Machine-learning estimates, not calculations

crystal & case & theory & binding energy of the complex formed via W_Hf(+2) + Cu_i(+2) → W_Hf–Cu_i(+4) [eV] \\
\hline
ferroelectric orthorhombic HfO2 & W_Hf-Cu_i complex & surrogate HSE06 & -0.34 \\